Output of a DFT surrogate for known or invented materials (not calculations)

Calculations on NaPbRhF6 [P-31c] with ML-r²SCAN yield an effective mass (holes) of 6 m_e.
Calculations on Ca₂MgScAlSiS₈ [P2₁/m] with ML-r²SCAN yield an effective mass (holes) of 1.9 m_e.
With ML-r2SCAN+rVV10, we obtain for C9H8INO2S [P-1] an effective mass (holes) of 6 m_e.
With ML-r2SCAN+U+rVV10, we obtain for MgNi₃F₈ [R-3m] an effective mass (holes) of 7 m_e.
Calculations on Te2C3SeS9 [P21/c] with ML-r2SCAN+rVV10 yield an effective mass (holes) of 2.0 m_e.
With ML-r2SCAN+rVV10, we obtain for CaCdP₂S₆ [C2] an effective mass (holes) of 1.6 m_e.
Calculations on LaGaZrO₅ [C2/c] with ML-r²SCAN yield an effective mass (holes) of 2.4 m_e.
With ML-r2SCAN+rVV10, we obtain for Na₃NpO₄(OH)₂·6H₂O [C2/c] an effective mass (holes) of 22 m_e.
Calculations on Sr₂ZnTeO₆ [C2/m] with ML-r²SCAN yield an effective mass (holes) of 1.5 m_e.
With ML-r2SCAN+rVV10, we obtain for RbBa₄P₃O [I4/mcm] an effective mass (holes) of 1.0 m_e.
With ML-r²SCAN, we obtain for NaFeF4 [Cmc21] an effective mass (holes) of 8 m_e.
With ML-r2SCAN+U, we obtain for Mg2Fe5Co5O16 [P21/c] an effective mass (holes) of 6 m_e.